Estimated by a model fitted to DFT

Pnma Ni2Ge(001) on Fm-3m AgCl(100) by ML-estimated r2SCAN+rVV10 (remark: this method failed a lab check: work of separation) -> interfacial work of separation 1.7 J/m^2
Fm-3m Ca(111) on I41/amd Sn(101) by ML-estimated r2SCAN+rVV10 -> interfacial work of separation 1.78 J/m^2
Pnna BiNbO4(010) on I41/amd TiO2(101) by ML-estimated r2SCAN+rVV10 -> interfacial work of separation 0.36 J/m^2
cubic magnesium germanide (111)/tetragonal tin monoxide (001) by ML-estimated r2SCAN+rVV10 -> interfacial work of separation 0.49 J/m^2
orthorhombic Ba2ZnAs2(010)/tetragonal Sr4As2O(001) by ML-estimated r2SCAN+rVV10 -> interfacial work of separation 1.08 J/m^2
cubic FeNi3(110)/monoclinic Cu2SiS3(010) by ML-estimated r2SCAN+rVV10 (remark: this method failed a lab check: work of separation) -> interfacial work of separation 2.75 J/m^2
calcium(001)/osmium dioxide (110) interface by ML-estimated r2SCAN+rVV10 (remark: this method has passed no lab check, and failed one on pairs that react) -> interfacial work of separation 3.31 J/m^2
cadmium(0001)/C54-structured titanium disilicide (010) interface by ML-estimated r2SCAN+rVV10 (remark: this method has passed no lab check, and failed one on pairs that react) -> interfacial work of separation 1.4 J/m^2
Pm-3m YPt3(100) on P-4m2 InGaP2(100) [zincblende (110)] by ML-estimated r2SCAN+rVV10 (remark: this method failed a lab check: work of separation) -> interfacial work of separation 3.36 J/m^2
hexagonal vanadium aluminum carbide (10-10)/hexagonal molybdenum diselenide (0001) by ML-estimated r2SCAN+rVV10 (remark: this method failed a lab check: work of separation) -> interfacial work of separation 0.59 J/m^2
tetragonal iron platinum (101)/rhombohedral Ge4As2Te7(0001) by ML-estimated r2SCAN+rVV10 (remark: this method failed a lab check: work of separation) -> interfacial work of separation 1.31 J/m^2
orthorhombic ruthenium diboride (001)/cubic calcium sulfide (100) by ML-estimated r2SCAN+rVV10 (remark: this method failed a lab check: work of separation) -> interfacial work of separation 1.25 J/m^2
chalcopyrite copper aluminum ditelluride (110)/rhombohedral cesium oxide (0001) by ML-estimated r2SCAN+rVV10 -> interfacial work of separation 0.33 J/m^2
orthorhombic cobalt monoboride (210)/bcc tungsten(111) by ML-estimated r2SCAN+rVV10 -> interfacial work of separation 4.69 J/m^2
orthorhombic titanium monosilicide (001)/orthorhombic ScAlN2(010) [wurtzite (10-10)] by ML-estimated r2SCAN+rVV10 (remark: this method failed a lab check: work of separation) -> interfacial work of separation 1.95 J/m^2
I4/mmm In(001) on P42/mnm MgSb2O6(100) by ML-estimated r2SCAN+rVV10 (remark: this method failed a lab check: work of separation) -> interfacial work of separation 1.24 J/m^2
hexagonal Hf3Al3C5(0001)/hexagonal molybdenum disulfide (0001) by ML-estimated r2SCAN+rVV10 (remark: this method failed a lab check: work of separation) -> interfacial work of separation 2.11 J/m^2
orthorhombic ruthenium diboride (110)/cubic TiIr3(110) by ML-estimated r2SCAN+rVV10 -> interfacial work of separation 5.18 J/m^2
Pm-3m Ni3Si(110) on Cmcm CaTi2O4(001) by ML-estimated r2SCAN+rVV10 -> interfacial work of separation 2.37 J/m^2
Pm-3m LaMg(100) on I-42d ZnSiAs2(100) by ML-estimated r2SCAN+rVV10 (remark: this method failed a lab check: work of separation) -> interfacial work of separation 2.67 J/m^2
tetragonal titanium aluminide (101)/monoclinic bismuth oxide (010) by ML-estimated r2SCAN+rVV10 (remark: this method failed a lab check: work of separation) -> interfacial work of separation 1.8 J/m^2
P-3m1 Sb2Te(0001) on Fm-3m Ag(100) by ML-estimated r2SCAN+rVV10 -> interfacial work of separation 1.04 J/m^2
cubic TbHg(100)/hexagonal molybdenum monocarbide (10-11) by ML-estimated r2SCAN+rVV10 -> interfacial work of separation 3.63 J/m^2
Fd-3m Bi2Ru2O7(111) on R-3m RbTbSe2(0001) by ML-estimated r2SCAN+rVV10 (remark: this method failed a lab check: work of separation) -> interfacial work of separation 0.5 J/m^2
titanium dioxide (101) [I4_1/amd]/monoclinic copper germanium sulfide (010) by ML-estimated r2SCAN+rVV10 -> interfacial work of separation 0.96 J/m^2
cubic zinc sulfide (100)/monoclinic bismuth dioxide (100) by ML-estimated r2SCAN+rVV10 -> interfacial work of separation 1.43 J/m^2
post-perovskite CaPtO3(110)/cubic TiPtGe(110) by ML-estimated r2SCAN+rVV10 -> interfacial work of separation 3.99 J/m^2
cubic LaRh2(110)/antiperovskite K3OI(110) by ML-estimated r2SCAN+rVV10 (remark: this method failed a lab check: work of separation) -> interfacial work of separation 1.16 J/m^2
P6/mmm TaB2(10-11) on Cmcm SrSn(010) by ML-estimated r2SCAN+rVV10 -> interfacial work of separation 1.17 J/m^2
tetragonal digallium pentatelluride (121)/tetragonal silver gallium sulfide (101) by ML-estimated r2SCAN+rVV10 -> interfacial work of separation 0.65 J/m^2
cubic LuMg(110)/CsCl-type YbPd(111) by ML-estimated r2SCAN+rVV10 -> interfacial work of separation 2.81 J/m^2
cubic ScPd3(110)/rhombohedral aluminum fluoride (10-14) by ML-estimated r2SCAN+rVV10 (remark: this method failed a lab check: work of separation) -> interfacial work of separation 1.02 J/m^2